Learned estimates of DFT results for possibly hypothetical materials:

We ran ML-r2SCAN+rVV10 on glassy AlNbOx (Al:Nb = 80:20) (remark: a learned potential made the glass) and found that its formation energy per atom (E_form) is -3.13 eV per atom.

When glassy ZrTaBOx (Zr:Ta:B = 53:27:20) is calculated with ML-r2SCAN+rVV10 (remark: a learned potential made the glass), the formation energy per atom (E_form) is -3.26 eV per atom.